Estimated by a model fitted to DFT

[surrogate r2SCAN+rVV10] Pm-3n V3Sb(111) on R-3m RbSmS2(0001) (remark: this method failed a lab check: work of separation): work of separation per unit area = 0.39 J/m^2
[surrogate r2SCAN+rVV10] Cs(110)/ZrSiSe(001) interface: work of separation per unit area = 0.81 J/m^2